Crystal & Space group & Theory & ε2^inter(1 eV) \\
\hline
Rh₃RuTi₂Sb₄ & P4̄m2, No. 115 & ML-r2SCAN meta-GGA & 23.7 \\
Sn₄ZnRh₃La₂ & P31m, No. 157 & ML-r2SCAN meta-GGA & 27.1 \\
Ru₆MgSc₅ & Immm, No. 71 & ML-r2SCAN meta-GGA & 21.4 \\
BiAl₃Mg₂ & R3̄m, No. 166 & ML-r2SCAN meta-GGA & 60 \\
AlCu₅Pd₄ & P4/mmm, No. 123 & ML-r2SCAN meta-GGA & 39.7 \\
AuRhCo₅Mg₇Sr & Cmmm, No. 65 & ML-r2SCAN meta-GGA & 36.5 \\
Mn3Au & Pm-3n & ML-r2SCAN meta-GGA & 25.8 \\
CaTaAuAl & C2/m & ML-r2SCAN meta-GGA & 27.2 \\